Estimated by a model fitted to DFT

- Er2O2Se(01-11) (P-3m1)/Rb2HgO2(001) (I4/mmm): ML-predicted r²SCAN+rVV10 work of separation 0.3 J/m^2
- Rh(111) (Fm-3m)/Er2O2Se(0001) (P-3m1): ML-predicted r²SCAN+rVV10 (remark: this method failed a lab check: work of separation) work of separation 1.6 J/m^2
- MnPt(001) (P4/mmm)/RbTmS2(0001) (R-3m): ML-predicted r²SCAN+rVV10 (remark: this method failed a lab check: work of separation) work of separation 0.4 J/m^2
- Pm-3m HfIr3(110) on F-43m BeTe(110): ML-predicted r²SCAN+rVV10 (remark: this method failed a lab check: work of separation) work of separation 2.7 J/m^2
- RuO2(101) (P4_2/mnm)/TaBO4(110) (I4_1/amd): ML-predicted r²SCAN+rVV10 (remark: this method failed a lab check: work of separation) work of separation 1.6 J/m^2
- Be(0001) (P6_3/mmc)/NbAu2(10-11) (P6/mmm): ML-predicted r²SCAN+rVV10 work of separation 3.4 J/m^2
- P-3m1 PtTe2(0001) on Pnma MoGe2(001): ML-predicted r²SCAN+rVV10 work of separation 1.5 J/m^2
- MoO2(100) (P4_2/mnm)/Mo5Ge3(101) (I4/mcm): ML-predicted r²SCAN+rVV10 work of separation 2.4 J/m^2
- CuGaSe2(110) (I-42d)/KH(110) (Fm-3m): ML-predicted r²SCAN+rVV10 work of separation 1.2 J/m^2
- SrUO4(01-12) (R-3m)/Bi2O2Se(101) (I4/mmm): ML-predicted r²SCAN+rVV10 work of separation 0.5 J/m^2
- InSb(111)B (F-43m)/CaMg2Bi2(0001) (P-3m1): ML-predicted r²SCAN+rVV10 work of separation 1 J/m^2
- Sn(100) (I4_1/amd)/CdSe(0001)A (P6_3mc): ML-predicted r²SCAN+rVV10 (remark: this method failed a lab check: work of separation) work of separation 0.9 J/m^2
- NiAl(110) (Pm-3m)/SrNb4O6(001) (P4/mmm): ML-predicted r²SCAN+rVV10 work of separation 1.5 J/m^2
- Be(0001) on CaF2(111) (fluorite structure): ML-predicted r²SCAN+rVV10 (remark: this method failed a lab check: a work of adhesion's change between two substrates) work of separation 0.4 J/m^2
- Ag2BaSnS4(001) (I222)/MgTe2(100) (Pa-3): ML-predicted r²SCAN+rVV10 work of separation 0.8 J/m^2
- LaCu2(0001) (P6/mmm)/BiI3(01-12) (R-3): ML-predicted r²SCAN+rVV10 (remark: this method failed a lab check: work of separation) work of separation 2 J/m^2
- Tl(0001) coating on PtSi(111) (MnP type): ML-predicted r²SCAN+rVV10 (remark: this method has passed no lab check, and failed one on pairs that react) work of separation 1.4 J/m^2
- MgCu2(111) (Fd-3m)/SrMg2Sb2(0001) (P-3m1): ML-predicted r²SCAN+rVV10 (remark: this method failed a lab check: work of separation) work of separation 2 J/m^2
- CuPd(110) on SrO-ended SrTiO3(001) (cubic perovskite structure): ML-predicted r²SCAN+rVV10 (remark: this method failed a lab check: a work of adhesion's change between two substrates) work of separation 1 J/m^2
- CuAu(001) (P4/mmm)/KAuO2(010) (Pmmm): ML-predicted r²SCAN+rVV10 (remark: this method failed a lab check: work of separation) work of separation 0.3 J/m^2
- LiZn(100) (Fd-3m)/Mo5Si3(100) (I4/mcm): ML-predicted r²SCAN+rVV10 work of separation 2.8 J/m^2
- MoO2(010) (P2_1/c)/PtF4(100) (Fdd2): ML-predicted r²SCAN+rVV10 (remark: this method failed a lab check: work of separation) work of separation 3 J/m^2
- R-3m SrCeN2(10-14) on C2221 Y3TaO7(100): ML-predicted r²SCAN+rVV10 work of separation 1.4 J/m^2
- Pm-3m LiTl(100) on P63/mmc Ru(10-10): ML-predicted r²SCAN+rVV10 work of separation 2.7 J/m^2